The numbers that follow are not calculations or measurements: all are machine-learned estimates of what the specified method would give. Some random noise has been added.

The value we adopt for the ML-estimated r²SCAN work of separation after relaxation of the scandium(0001)/vanadium monoboride (111) stack with O at a dose of 1.3e15 cm^-2 between the layers (remark: not checked against measurements) is 2.1 J m⁻².
ML-estimated r²SCAN+rVV10 relaxed interfacial work of separation for rhodium(001) on rutile-structured titanium dioxide (110) with an amount of Zr equivalent to 0.18 ML where the two meet (remark: this method failed a lab check: a work of adhesion's change between two substrates): 1.7 J m⁻².
Q: What is the ML-estimated r²SCAN+rVV10 film-substrate work of separation (including relaxation, with the impurity remaining on the surface where it is more stable) for the interface between cadmium(0001) and molybdenum disilicide (110) containing O at 0.29 monolayer coverage (remark: this method has passed no lab check, and failed one on pairs that react)? A: 1.0 J m⁻².
ML-estimated r²SCAN+rVV10 predicts the relaxed work of separation (impurity left on the energetically preferred surface) for a layer of gallium(010) on a substrate of cobalt monosilicide (001) with N at 9.4 atoms per nm² sandwiched between them (remark: this method has passed no lab check, and failed one on pairs that react) to be 1.7 J m⁻².
ML-estimated r²SCAN+rVV10 puts the relaxed work of separation (impurity left on the energetically preferred surface) for silver(001) deposited over 4.0e14 atoms/cm² of B on zinc oxide (101̄0) (remark: this method failed a lab check: a work of adhesion's change between two substrates) at 1.5 J m⁻².
Note on a film of rhodium(001) on tetragonal zirconia-structured hafnium oxide (001) with C impurities at 1.1e15 cm⁻² at the interface (remark: not checked against measurements): work of separation with ML-estimated r²SCAN is 0.3 J m⁻².
The ML-estimated r²SCAN prediction for the relaxed adhesion energy (work per area to split the interface, minimized over which surface keeps the impurity) of the silver(111)/tantalum(V) nitride (110) interface with Al at a dose of 1.2e15 cm^-2 (remark: not checked against measurements) is 1.22 J m⁻².
Next is molybdenum dioxide (1̄01) covered first with 0.31 ML of F and then with CuAu(101) (remark: not checked against measurements), where ML-estimated r²SCAN puts the work of separation (relaxed separated slabs minus the joined interface, per unit area, with the impurity on its preferred side) at 0.8 J m⁻².
ML-estimated r²SCAN predicts the relaxed adhesion energy (work per area to split the interface, minimized over which surface keeps the impurity) for the interface between platinum(001) and yttrium disilicate (110) containing S at 0.70 monolayer coverage (remark: not checked against measurements) to be about 0.1 J m⁻².
The relaxed separation work (lower of the values for leaving the impurity on the film or on the substrate) obtained with ML-estimated r²SCAN+rVV10 for sodium(110) deposited over B at 10.1 atoms per nm² on N-terminated tungsten carbide-structured tantalum nitride (0001) (remark: this method has passed no lab check, and failed one on pairs that react) is 1.47 J m⁻².
Within ML-estimated r²SCAN+rVV10, the film-substrate work of separation (including relaxation, with the impurity remaining on the surface where it is more stable) for the copper(001)/titanium nitride (001) stack with 0.62 ML of O between the layers (remark: this method has passed no lab check, and failed one on pairs that react) comes to 2.4 J m⁻².
Question: For the gold(001)/Ru-terminated ruthenium monosilicide (111) boundary decorated with Cl at a coverage of 2/3 ML (remark: this method has passed no lab check, and failed one on pairs that react), what is the work of separation (relaxed, with the impurity staying on whichever surface gives the lower energy) in ML-estimated r²SCAN+rVV10? Answer: 0.4 J m⁻².
Our ML-estimated r²SCAN estimate of the relaxed film-substrate work of separation for an interface holding Ti at an areal density of 13.9 nm^-2 between lithium(110) and zinc oxide (101̄0) (remark: not checked against measurements) is 1.68 J m⁻².
